ML-r2SCAN gives Co2Pt3Rh (P4/mmm) a −Re(ε)/Im(ε) at a wavelength of 633 nm of 0.50.
ML-r2SCAN gives LaRhSn (C2/m) a largest principal plasma frequency of 3.14 eV.
ML-r2SCAN+rVV10 shifted to the HSE06 gap gives O12H14ClB3 (No. 2) a η_max of an ideal 0.5 μm thick solar cell (direct transitions only) of 0.0 %.
ML-r2SCAN shifted to the HSE06 gap gives V3Mg5O12F (No. 14) a photon energy at which the direct absorption coefficient reaches 1 μm⁻¹ of 5.29 eV.
ML-r2SCAN gives Au4TiHf (No. 123) a cohesion energy of 4.69 eV per atom.
ML-r2SCAN predicts that Ba2Ag4O3 (Immm) has an elastic modulus c44 of 19.5 GPa.
ML-r2SCAN gives RhPd7Ag4Mg8Sr3 (No. 36) a largest principal plasma frequency of 4.08 eV.
ML-r2SCAN+rVV10 predicts that C13H14AgClIn2O4Se2 (No. 2) has an estimated dE_g/d ln V of 1.45 eV.
ML-r2SCAN predicts that CaCoRhGe2 (P-6m2) has a smallest intraband plasma frequency of 2.75 eV.
ML-r2SCAN predicts that Ir3Y7 (No. 186) has a DOS(EF) of 0.74 per eV per atom.
ML-r2SCAN gives TaPd9Sn2 (P4/mmm) a CIELAB lightness L* of 83.2.
ML-r2SCAN+rVV10 gives Hg2Sb3Br (No. 15) a phonon free energy Fph(100 K) of 4.9 meV per atom.
ML-r2SCAN predicts that RhIrRuFe (No. 216) has a density of states at the Fermi level of 0.86 per eV per atom.
ML-r2SCAN gives Mn3InAs5 (P6/mmm) a cohesion energy of 3.13 eV per atom.
ML-r2SCAN gives YAuNiAl2 (No. 123) a largest principal plasma frequency of 5.57 eV.
ML-r2SCAN predicts that Hf4BC2Zn (P-6m2) has a cohesion energy of 6.76 eV per atom.
ML-r2SCAN gives Al3Au7La2 (No. 10) a −Re(ε)/Im(ε) at a wavelength of 633 nm of 0.54.
ML-r2SCAN+rVV10 gives LiCu2GeSe4 (I222) a minimum reflectance of the dip of 15.4 %.
ML-r2SCAN gives Sc3TeS2 (C2/m) an interband part of Im ε(ω) at a photon energy of 1.25 eV of 17.0.
ML-r2SCAN gives CsCr5S8 (C2/m) a phonon free energy Fph(100 K) of 41.7 meV per atom.
ML-r2SCAN+rVV10 gives Mg5Ge2Bi5 (No. 12) a wavelength of the dip in R(λ) of 531 nm.
ML-r2SCAN gives Nb2Co2InSb (I-42d) a (e31,f²/ε)_max of 12.11 GPa.
ML-r2SCAN predicts that Pd2Co2Bi2ZrAs4 (No. 6) has a resistivity–mean free path product along the worst axis of 53 ×10⁻¹⁶ Ω m².
ML-r2SCAN+rVV10 predicts that MoBi2Na2Se4S3 (No. 109) has an electron mass parallel to the c-axis of 2.04 m0.